Surrogate-model predictions for real and hypothetical materials.

ML-r2SCAN+rVV10 run on Rb2HfCl6 (P31c) finished: predicted energy band gap = 4.50 eV
ML-DFT (r2SCAN) run on tetragonal dysprosium silver sulfide DyAgS2 (P-421m) finished: isotope-pure κph at T = 300 K, averaged over directions (BTE, r2SCAN) = 1.59 W/(m K)
ML-r2SCAN+rVV10 run on amorphous ZrSbSe (atomic ratio Zr:Sb:Se = 3:21:76) (remark: a learned potential made the glass) finished: density = 4.85 g/cm3
ML-r2SCAN+rVV10 run on triclinic C14H13ClP2PdS (P-1) finished: effective mass of a hole (m*h) = 9.6 m_e